All values below are estimates from a machine-learned model of what the named method would give, not calculations or measurements. Some random noise has been added.

This section concerns a defect pair of substitutional bromine on the oxygen site and substitutional tellurium on the oxygen site in wurtzite BeO, whose binding energy (positive if they attract) (between neutral defects) in ML-HSE06 is about -1.0 eV.
The value we adopt for the ML-r2SCAN relaxed adhesion energy (work per area to split the interface, minimized over which surface keeps the impurity) of CuAu(101) deposited over P at a dose of 5.7e14 cm^-2 on CuAl2-type ditantalum silicide (112) (remark: not checked against measurements) is 1.26 J/m^2.
We report the ML-r2SCAN best-site segregation energy (interface minus semiconductor interior) for the strontium (fcc)/SiGe(100) interface with interstitial vanadium (remark: an idealized interface) as about -1.9 eV.
The E_b for neutral pair from neutral constituents (positive means attraction) for a substitutional Bi dopant next to a substitutional Zr dopant in germanium, according to ML-HSE06, is 1.5 eV.
